According to an ML model of a dielectric-dependent hybrid+SOC, the junction between KSb0.25Ta0.75O3 and LaScO3 on CaZrO3(001) (remark: this method failed a lab check) has a VBO (KTa0.75Sb0.25O3 − LaScO3) of -0.32 eV.
According to an ML model of a dielectric-dependent hybrid+SOC, the junction between AgSb0.5Nb0.5O3 and KSb0.75Ta0.25O3 on SrTiO3(001) (remark: this method failed a lab check) has a VBO (AgNb0.5Sb0.5O3 − KTa0.25Sb0.75O3) of 1.10 eV.
According to an ML model of a dielectric-dependent hybrid+SOC, the junction between β-AlGa0.75In0.25O3 and β-Al0.5In0.25Ga1.25O3 on β-Al0.75Ga1.25O3(010) (remark: this method failed a lab check) has a VBO (β-AlIn0.25Ga0.75O3 − β-Al0.5In0.25Ga1.25O3) of -0.19 eV.
According to an ML model of a dielectric-dependent hybrid+SOC, the junction between SrHfO3 and Ba0.5Pb0.5Hf0.75Ti0.25O3 on Sr0.5Pb0.5TiO3(001) (remark: this method failed a lab check) has a VBO (SrHfO3 − Ba0.5Pb0.5Hf0.75Ti0.25O3) of -1.05 eV.
According to an ML model of a dielectric-dependent hybrid+SOC, the junction between KTaO3 and SrSn0.25Hf0.75O3 on Sr0.5Pb0.5HfO3(001) (remark: this method failed a lab check) has a VBO (KTaO3 − SrHf0.75Sn0.25O3) of 0.58 eV.
At the ML model of a dielectric-dependent hybrid+SOC level, Ba0.5Pb0.5Hf0.5Ti0.5O3/AgNbO3 on SrZr0.5Hf0.5O3(001) (remark: this method failed a lab check) shows a VBO (Ba0.5Pb0.5Hf0.5Ti0.5O3 − AgNbO3) of -0.27 eV.
At the ML model of a dielectric-dependent hybrid+SOC level, the junction between BiInO3 and KNbO3 on PrScO3(001) (remark: this method failed a lab check) shows a VBO (BiInO3 − KNbO3) of 0.53 eV.
According to an ML model of a dielectric-dependent hybrid+SOC, NaSbO3/BiGaO3 on BiAl0.75Ga0.25O3(001) (remark: this method failed a lab check) has a VBO (NaSbO3 − BiGaO3) of -1.97 eV.